1. Mg(0001) on a MoO2(−101) (tugarinovite type) substrate: ML-r2SCAN+rVV10 spacing 0.96 Å
2. CoAl(110) on YAlO3(010) (orthorhombic perovskite structure): ML-r2SCAN+rVV10 spacing 1.71 Å